Surrogate-model predictions

ML-HSE06 gives oxygen replacing a hafnium atom beside magnesium substituting for hafnium in monoclinic HfO2 (P21/c) (remark: shallow levels aren't counted) a -3/-4 level relative to the VBM of 3.78 eV.